Formula & Method & Remark & ΔE$_{form}$ [eV per atom] \\
\hline
amorphous Sb81Al19 oxynitride with 14% N & ML-r2SCAN & a learned potential made the glass & -1.72 \\
amorphous Sb74Ta26 oxide & ML-r2SCAN & a learned potential made the glass & -2.02 \\
a-Se-Ga-Te-S (19 at.% Ga, 11 at.% Te and 9 at.% S, balance Se) & ML-r²SCAN+D3 & a learned potential made the glass & -0.23 \\
amorphous As21Ge19S46Se14 & ML-r²SCAN+D3 & a learned potential made the glass & -0.16 \\
amorphous Si72Y24Mg4 oxide & ML-r2SCAN & a learned potential made the glass & -3.12 \\
amorphous As10Si5S60Te25 & ML-r²SCAN+D3 & a learned potential made the glass & -0.04 \\
amorphous As29Sb20Se51 & ML-r²SCAN+D3 & a learned potential made the glass & -0.07 \\
a-SiYSrON (28.7 at.% Si, 8.1 at.% Y, 1.9 at.% Sr, 40.4 at.% O and 20.8 at.% N) & ML-r2SCAN & a learned potential made the glass & -2.43 \\
amorphous As54La40Mg6 oxide & ML-r2SCAN & a learned potential made the glass & -2.69 \\
a-SiTiON (27.7 at.% Si, 9.7 at.% Ti, 37.5 at.% O and 25 at.% N) & ML-r2SCAN & a learned potential made the glass & -2.12 \\
a-SiTiON (20.6 at.% Si, 14.9 at.% Ti, 51.6 at.% O and 12.9 at.% N) & ML-r2SCAN & a learned potential made the glass & -2.52 \\
a-SiScMgON (20 at.% Si, 18.4 at.% Sc, 1.6 at.% Mg, 42 at.% O and 18 at.% N) & ML-r2SCAN & a learned potential made the glass & -2.65 \\
amorphous Si59La34Ti7 oxide & ML-r2SCAN & a learned potential made the glass & -3.23 \\
amorphous silicon aluminum scandium yttrium oxide (Si$_{0.59}$Al$_{0.25}$Sc$_{0.1}$Y$_{0.06}$O$_{1.795}$) & ML-r2SCAN & a learned potential made the glass & -3.08 \\
a-S-Ga (17 at.% Ga, balance S) & ML-r²SCAN+D3 & a learned potential made the glass & -0.17 \\
a-Se-As-Sb (26 at.% As and 6 at.% Sb, balance Se) & ML-r²SCAN+D3 & a learned potential made the glass & -0.02 \\
a-SiAlSrON (17.5 at.% Si, 16.7 at.% Al, 3.8 at.% Sr, 58.3 at.% O and 3.7 at.% N) & ML-r2SCAN & a learned potential made the glass & -2.93 \\
a-Ge-As-Si (24 at.% As and 8 at.% Si, balance Ge) & ML-r²SCAN+D3 & a learned potential made the glass & -0.11 \\
amorphous germanium aluminum yttrium oxide (Ge$_{0.46}$Al$_{0.3}$Y$_{0.24}$O$_{1.73}$) & ML-r2SCAN & a learned potential made the glass & -2.78 \\
a-LaSiON (25.2 at.% La, 14.8 at.% Si, 45.7 at.% O and 14.4 at.% N) & ML-r2SCAN & a learned potential made the glass & -2.93 \\
a-YSiAlON (20.6 at.% Y, 18.6 at.% Si, 1.2 at.% Al, 39.4 at.% O and 20.3 at.% N) & ML-r2SCAN & a learned potential made the glass & -2.71 \\
a-S-As (45 at.% As, balance S) & ML-r²SCAN+D3 & a learned potential made the glass & -0.05 \\
amorphous Ge11Se89 & ML-r²SCAN+D3 & a learned potential made the glass & 0.00 \\
amorphous tantalum yttrium oxide (Ta$_{0.59}$Y$_{0.41}$O$_{2.09}$) & ML-r2SCAN & a learned potential made the glass & -3.18 \\
amorphous strontium silicon scandium oxide (Sr$_{0.41}$Si$_{0.38}$Sc$_{0.21}$O$_{1.485}$) & ML-r2SCAN & a learned potential made the glass & -3.29 \\
amorphous Al69Se31 oxynitride with 21% N & ML-r2SCAN & a learned potential made the glass & -2.34 \\
a-SiAlON (23.2 at.% Si, 13.1 at.% Al, 59.3 at.% O and 4.5 at.% N) & ML-r2SCAN & a learned potential made the glass & -2.81 \\
amorphous aluminum silicon tantalum oxide (Al$_{0.6}$Si$_{0.32}$Ta$_{0.08}$O$_{1.74}$) & ML-r2SCAN & a learned potential made the glass & -3.03 \\
a-Se-Ge-As (34 at.% Ge and 11 at.% As, balance Se) & ML-r²SCAN+D3 & a learned potential made the glass & -0.12 \\
a-TeSrON (21.5 at.% Te, 20.7 at.% Sr, 46.3 at.% O and 11.6 at.% N) & ML-r2SCAN & a learned potential made the glass & -1.90 \\
a-Si-La-O (cation ratio Si:La = 80:20) & ML-r2SCAN & a learned potential made the glass & -3.08 \\
a-SiYON (32.8 at.% Si, 2.5 at.% Y, 55.7 at.% O and 9.1 at.% N) & ML-r2SCAN & a learned potential made the glass & -2.64 \\